Output of a DFT surrogate for real and hypothetical materials (not calculations):

ML-HSE06+SOC run on In0.8125Al0.1875As0.4375P0.5625/Al0.75Ga0.25As0.5Sb0.5 heterostructure on InAs(001) (remark: this method failed a lab check) finished: hole barrier from the first layer into the second = -0.29 eV